Estimates, from a fitted model

# ML-estimated energy gap [eV]; ML-estimated melting point [kelvin]; ML-estimated Knoop hardness [GPa]; ML-estimated heat of formation [eV atom⁻¹]; ML-estimated total thermal conductivity [W m⁻¹ K⁻¹]
B2 Cu3 N4 is 2.4, 1100, 7.3, -0.07, 6.9
Li2 O3 Sn2 is 2.4, 1000, 3.27, -1.72, 2.23
As2 Ca1 Si1 is 1.5, 1400, 5.3, -0.69, 5.0
Ba₀.₄₄Ca₀.₅₆S is 4.0, 2300, 2.55, -2.43, 4.02
As1 Sb1 Se5 Zn2 is 1.5, 880, 1.49, -0.43, 0.86
Rb₂Gd₄Cu₄S₇.₂Se₁.₈ is 1.9, 1400, 2.71, -1.59, 1.07
Al1 Cu1 Hg2 Se4 is 0.8, 1200, 1.34, -0.49, 0.97
Br4 Cd1 H12 N6 Sn2 is 3.1, 610, 0.85, -0.43, 1.25
Cl3 Se1 Ta1 is 1.7, 670, 1.44, -1.29, 1.15
Ga₀.₉₇Eu₀.₀₃PO₄ is 6.8, 1200, 7.0, -2.50, 3.67
Sr₀.₄Ba₀.₆S₃O₄ is 4.0, 800, 2.66, -1.79, 1.33
Ag1 Mo1 S2 is 1.0, 1300, 2.12, -0.61, 2.06
Hg1 S4 Sc2 is 1.7, 1600, 2.71, -1.62, 2.05
Ag2 Ba1 Se4 Si1 is 1.8, 1200, 1.66, -0.90, 0.469
Ba₁.₇₂₄H₂.₃₉₇O₀.₀₅Cl is 3.3, 1100, 1.95, -1.36, 1.79
Cs₂SnBr₀.₂₈Cl₅.₇₂ is 4.4, 790, 0.70, -1.79, 0.69
Bi1 Cd1 I1 S2 is 1.7, 1000, 0.97, -0.54, 0.58
Cl₂.₇Br₀.₃OV is 2.0, 360, 1.37, -1.46, 0.94
Al6 Pb3 Se18 Si4 Te2 is 2.1, 1100, 2.28, -0.74, 0.63
Cd1 Cu2 Ge2 S6 is 2.0, 1100, 3.17, -0.49, 1.31
GeSb2Te2S2 is 0.73, 820, 0.89, -0.24, 0.63
NdMg3As3 is 1.0, 1600, 4.06, -0.99, 3.30
Mg₂Si₀.₉Ge₀.₁ is 0.8, 1300, 5.3, -0.24, 4.71
Pb₀.₉₆Sn₀.₀₄Se is 0.16, 1300, 0.51, -0.50, 1.50
orthorhombic CsFeBr₃.₈₁I₀.₁₉ (Pnma, #62) is 1.9, 660, 0.78, -1.19, 0.71
CuGaS₀.₂₆Se₁.₇₄ is 1.7, 1300, 3.58, -0.59, 2.81
C3 N1 is 2.8, 1100, 16.1, 0.19, 36.4
Sc₃SbO₆.₇₂S₀.₂₈ is 4.0, 1700, 7.2, -3.14, 2.44
K₀.₇₅Li₀.₂₅F is 10.7, 1000, 0.464, -3.00, 3.35
Cu1 In2 Li1 O4 is 2.4, 1700, 5.0, -1.71, 5.9
R-3m TlBi0.95Sb0.05Se2 is 0.16, 1000, 0.70, -0.36, 0.69
Pr1 Rb1 Se3 Sr1 is 3.0, 1600, 1.45, -2.06, 1.54